Estimated by a model fitted to DFT

When Pm-3m YMg(110) on P-62m NaO(10-10) is calculated with surrogate r²SCAN+rVV10 (remark: this method failed a lab check: work of separation), the interfacial work of separation is 4.43 J m-2.
When Cmcm VB(001) on P21/c Ca3WO6(10-1) is calculated with surrogate r²SCAN+rVV10 (remark: this method failed a lab check: work of separation), the interfacial work of separation is 1.94 J m-2.